Approximate values from a learned model:

[ML-DFT-r2SCAN] intermetallic Zr2Al4Zn2Au [P4/n, No. 85]: bulk over shear modulus = 1.71
[ML-DFT-r2SCAN] CaLa3Zn3InCu8 [R-3m, No. 166]: states at Fermi level = 0.61 per eV per atom
[ML-DFT-HSE06] cesium iridium oxide (CsIrO4) [C2/c, No. 15]: estimated least direct gap = 2.00 eV
[ML-r2SCAN shifted to the HSE06 gap with spin–orbit coupling] cesium silver iodide (CsAg2I3) [P-4m2, No. 115]: onset of direct absorption at 1 per μm = 2.98 eV
[ML-DFT-r2SCAN] intermetallic AgPd3Al7 [R-3c, No. 167]: absorption of a small sphere in water (400 to 700 nm) = 12.6 μm²/μm³
[ML-r2SCAN+rVV10] AgZn2GaSe4 [I-42m]: mean phonon frequency = 147 cm-1
[ML-r2SCAN+rVV10 shifted to the HSE06 gap] indium sulfide (In2S5) [C2/m, No. 12]: onset of direct absorption at 10 per μm = 2.98 eV
[ML-DFT-r2SCAN] intermetallic Re2PtCu [P4/mmm, No. 123]: spin polarisation of current = 4 %
[ML-r2SCAN shifted to the HSE06 gap] SrCaLaAl11O20 [Cm, No. 8]: onset of direct absorption at 10 per μm = 7.48 eV
[ML-r2SCAN+rVV10 and r2SCAN] Sr3GeS [Pnma, No. 62]: electron Frohlich coupling = 0.81
[ML-DFT-r2SCAN] SrNi2Zn [R-3m]: formation energy with spin-orbit coupling = -0.17 eV/atom
[ML-r2SCAN+rVV10] Cd2Bi2AsI [C2/c]: Young's modulus = 35.7 GPa